Surrogate-model predictions

Within ML-r²SCAN+rVV10, Sr (001) bonded to Mo2C (111) (ζ-Fe2N type) (remark: this method has passed no lab check, and failed one on pairs that react) is found to have a work of separation of 1.9 J/m^2. the cubic C (111)/CdCl2 (0001) interface was studied in ML-r²SCAN+rVV10, where its work of separation equals 0.1 J/m^2. Within ML-r²SCAN+rVV10, the hexagonal La (0001)/AuSn (10-11) interface is found to have a work of separation of 2.8 J/m^2. the CoPt (001)/Zr3Te (110) interface was studied in ML-r²SCAN+rVV10, where its work of separation equals 5 J/m^2. Within ML-r²SCAN+rVV10, Fm-3m NbC(100) on Pnma BiF3(010) (remark: this method failed a lab check: work of separation) is found to have a work of separation of 0.8 J/m^2. Within ML-r²SCAN+rVV10, the Ba3P4 (110)/InAs (100) interface is found to have a work of separation of 1 J/m^2. Within ML-r²SCAN+rVV10, V (110) bonded to Ta2C (01−11) (anti-CdI2 type) (remark: this method has passed no lab check, and failed one on pairs that react) is found to have a work of separation of 4.8 J/m^2. Within ML-r²SCAN+rVV10, Pb (111) bonded to TaN-terminated TaN (11−21) (ε-TaN structure) (remark: this method has passed no lab check, and failed one on pairs that react) is found to have a work of separation of 1.6 J/m^2.